Ni20ZnB14 in Fm-3m, No. 225 by ML-DFT-r2SCAN → reflectance at 450 nm 44.1 %